Estimates, from a fitted model

Columns: ML-estimated θ_D [K]; ML-estimated bulk modulus [GPa]; ML-estimated thermal conductivity [W/(m K)]
LaCuPO = 350, 110, 2.85
Fe₂₁Ga₂Zr₆ = 420, 140, 11.8
C₂Si₂Tb = 550, 140, 26.5
Ti₁.₆₅Cu₂Sn₁.₃₅ = 320, 110, 6.8
CaMg2Au4 = 190, 80, 39.9
BaMnB₄ = 590, 120, 8.1
Ag₂S₂O₇ = 240, 44, 1.17
GdPd₂Ge = 210, 120, 8.4